This document contains no calculations or measurements, only machine-learned estimates of what each named method would give. Some random noise has been added.

The estimated HSE value of the incremental binding energy (separate cluster and interstitial minus the combined complex, all neutral) for a single Li interstitial held at a dopant-vacancy complex of composition Te2V in Si is 1.33 eV.
In the estimated HSE description of an extra Ta atom between lattice sites attached to the SV complex in Si-I, the trap binding energy (last interstitial only, all species neutral, positive if trapped) is about 2.71 eV.
Our estimated HSE estimate of the binding energy Eb (energy released on pairing) for neutral defects for Sb on Si's site next to interstitial Al in diamond cubic Si (Fd-3m) is 0.45 eV.
Within the estimated HSE approximation, the cluster binding energy (isolated neutral vacancy and dopants minus the neutral cluster) for a single Zn2AlV defect in diamond-cubic Ge takes the value 2.6 eV.
The estimated HSE functional places the binding energy (positive if they attract) (between neutral defects) for the Al_Si-N_Ge complex in zinc-blende Si0.5Ge0.5 (ordered alloy phase) at about 2.0 eV.
In estimated HSE, the binding energy of the complex (positive if bound) for neutral defects associated with a nearest-neighbor Zn(i)–In(Si) pair in diamond cubic Si is 1.1 eV.
